According to ML-r²SCAN, Cd₃BeS₈ (R3) has a clamped-ion dielectric permittivity ε(∞) of 6.3.
At the ML-HSE06 level, TlGd₇Mo₁₂O₄₈ (Cm) shows a clamped-ion dielectric permittivity ε(∞) of 3.3.
According to ML-HSE06, ordered Sr₀.₇₅Ca₀.₂₅Zr₀.₅Ti₀.₅N₂ (P4mm) has a clamped-ion dielectric permittivity ε(∞) of 6.4.
According to ML-HSE06, SrCu₂S₂ (P3̄m1) has a clamped-ion dielectric permittivity ε(∞) of 6.3.
According to ML-HSE06, SrCa₃Mg₅Te₈Se (P4̄) has a clamped-ion dielectric permittivity ε(∞) of 5.3.
At the ML-r²SCAN level, Cu₃Tc₃Sn₂P₁₄ (P4̄2m) shows a clamped-ion dielectric permittivity ε(∞) of 20.
At the ML-r²SCAN level, Rb₂SeO₄ (Fddd) shows a clamped-ion dielectric permittivity ε(∞) of 2.4.
According to ML-r2SCAN and r2SCAN+rVV10, SrLiP (P63/mmc) has a clamped-ion dielectric permittivity ε(∞) of 6.9.
According to ML-r²SCAN, Ba₃MoO₆ (P2₁/c) has a r2SCAN high-frequency relative permittivity of 4.5.
At the ML-r²SCAN level, NaSrBiTeO₆ (P1̄) shows a r2SCAN high-frequency relative permittivity of 4.6.
At the ML-HSE06, on the structure from r2SCAN level, MgHg₂Te₂S (Cmc2₁) shows a high-frequency dielectric constant (HSE06) of 7.5.
At the ML-r²SCAN level, RbMgAl2Se2S5 (P1) shows a r2SCAN high-frequency relative permittivity of 4.3.
At the ML-r2SCAN and r2SCAN+rVV10 level, H₁₇C₁₄SN₂ClO₃ (P2₁) shows a clamped-ion dielectric permittivity ε(∞) of 2.8.
At the ML-HSE06 level, Ga₃BC₃ (P6₃/mmc) shows a clamped-ion dielectric permittivity ε(∞) of 6.3.
According to ML-r²SCAN, Cs₂Zr₆ReN₁₁ (P2₁2₁2₁) has a clamped-ion dielectric permittivity ε(∞) of 6.5.
According to ML-r2SCANh, KMgPdO₃(OH) (P2₁) has a clamped-ion dielectric permittivity ε(∞) of 3.8.